Machine-learning estimates, not calculations

{"compound": "ThTe(110) (Pm-3m)/CoSi(110) (P213) stack", "method": "surrogate r2SCAN+rVV10", "separation work [J/m^2]": 2.37}
{"compound": "P63mc InN(10-10) on Pm-3m ScF3(100)", "method": "surrogate r2SCAN+rVV10", "separation work [J/m^2]": 0.98}
{"compound": "Ti5Si4(100) (P41212)/Pr2O2S(0001) (P-3m1) stack", "method": "surrogate r2SCAN+rVV10", "remark": "this method failed a lab check: work of separation", "separation work [J/m^2]": 1.75}
{"compound": "AgScO2(01-12) (R-3m)/KZnF3(100) (Pm-3m) stack", "method": "surrogate r2SCAN+rVV10", "separation work [J/m^2]": 0.98}
{"compound": "AlN(0001)A (P63mc)/CaMoO4(001) (I41/a) stack", "method": "surrogate r2SCAN+rVV10", "separation work [J/m^2]": 1.15}
{"compound": "Pt(110) (Fm-3m)/Co2MnSi(211) (Fm-3m) stack", "method": "surrogate r2SCAN+rVV10", "separation work [J/m^2]": 5.02}
{"compound": "WC(10-10) (P-6m2)/TiIr3(110) (Pm-3m) stack", "method": "surrogate r2SCAN+rVV10", "separation work [J/m^2]": 5.21}
{"compound": "NdGa2(10-12) (P6/mmm)/Ga2O3(100) (C2/m) stack", "method": "surrogate r2SCAN+rVV10", "remark": "this method failed a lab check: work of separation", "separation work [J/m^2]": 1.31}